Output of a DFT surrogate (not simulated directly):

Ca7V3N9 [P21] / ML-DFT (r2SCAN) / formation energy: -1.31 eV/atom
Be$_{4}$Cu$_{2}$Se$_{2}$S$_{3}$ [P1, #1], selenium self-interstitial ($\mathrm{Se_{i}}$) / ML-hybrid DFT (HSE06) (remark: further charges may be stable) / transition level above valence band (+1/0): 0.36 eV
ZnBe$_{4}$S$_{5}$ [Cmc2$_{1}$, #36], (110) surface plane / ML-DFT (r2SCAN) / ionization potential: 6.70 eV
GeBrF [Pna2$_{1}$, #33], (110) surface plane, from the bulk band edges / ML-DFT (r2SCAN) / ionization potential: 6.67 eV
a-Al$_{2}$O$_{3}$ with an Os$_{3}$Mg overlayer / ML-DFT (r2SCAN) (remark: a learned potential made the glass) / unrelaxed work of separation: 2.08 J/m²
ScHfSe$_{3}$ [Cmcm, #63] / ML-hybrid DFT (HSE06) / estimated band gap: 0.00 eV
Zn$_{2}$Fe$_{2}$Co$_{3}$ [Cmmm, #65] / ML-DFT (r2SCAN) / plasma frequency: 5.64 eV
Ca [Im-3m], dilute Zr solute / ML-DFT (r2SCAN) / heat of solution from its element: 1.13 eV
Ti$_{4}$IrAg [P4/mmm, #123] / ML-DFT (r2SCAN) / plasma frequency: 3.30 eV
NaLi3Pa4O12 [Im-3] / ML-DFT (r2SCAN) / hole mass: 1.59 m_e
Y$_{3}$Ir$_{3}$Ga [Cmcm, #63], (011) surface plane / ML-DFT (r2SCAN) / work function: 3.25 eV
In$_{0.0625}$Al$_{0.5625}$Ga$_{0.375}$As/GaAs$_{1-x}$Sb$_{x}$ (x = 0.375) heterojunction (substrate: InP(001)) / ML-HSE06 + SOC (remark: this method failed a lab check) / hole barrier from the first layer into the second: -0.52 eV
In0.1875Al0.375Ga0.4375As/CdS0.875Te0.125 on InP(001) / ML-HSE06 + SOC (remark: this method failed a lab check) / hole barrier from the first layer into the second: 0.83 eV
Cs3Y(PO4)2 [P21], Zr on Y's site, in the growth that favours it most / ML-r2SCAN with HSE06 band edges (remark: further charges may be stable) / formation energy with Fermi level in mid gap: -0.63 eV
In$_{x}$Ga$_{1-x}$P (x = 0.5)/Al$_{x}$Ga$_{1-x}$As (x = 0.375) heterojunction (substrate: GaAs(001)) / ML-HSE06 + SOC (remark: this method failed a lab check) / electron barrier from the first layer into the second: 0.15 eV
a-SiO$_{2}$ with a Cr$_{3}$Hf overlayer / ML-DFT (r2SCAN) (remark: a learned potential made the glass; this method failed a lab check) / effective work function: 3.79 eV
RbNi$_{4}$Se$_{2}$ [Cmmm, #65], (100) surface plane / ML-DFT (r2SCAN) / adsorption energy of NH3 by r2SCAN: -0.73 eV
SnBiSbAu3 [C2/m], (001) surface / ML-r2SCAN+rVV10 / work function: 4.46 eV
a-Sn–Te (4 at.% Sn and 96 at.% Te) / ML-r2SCAN+rVV10 (remark: a learned potential made the glass) / density: 5.84 g/cm³
single-layer SnSe in contact with Pt$_{3}$Sn(111) / ML-r2SCAN+rVV10 / unrelaxed work of separation: 1.59 J/m²
bismite-structured Bi$_{2}$O$_{3}$(010) with a TiAl(101) overlayer / ML-r2SCAN+rVV10 (remark: this method failed a lab check) / work of separation: 2.38 J/m²
Mg$_{2}$NI [Pnma, #62] / ML-DFT (r2SCAN) / electronic permittivity by r2SCAN: 4.97
carborundum [P6$_{3}$mc, #186], substitutional gold on the silicon site ($\mathrm{Au_{Si}}$) / an ML model of the study of a defect (r2SCAN, against HSE06's band edges) (remark: further charges may be stable) / defect's formation energy in mid-gap, under the growth that favours it: 6.51 eV
Hg$_{0.0625}$Cd$_{0.125}$Mg$_{0.8125}$S$_{0.3125}$Te$_{0.6875}$/Zn$_{x}$Mg$_{1-x}$Te (x = 0.3125) heterojunction (substrate: CdTe(110)) / ML-HSE06 + SOC (remark: this method failed a lab check) / hole barrier from the first layer into the second: -0.14 eV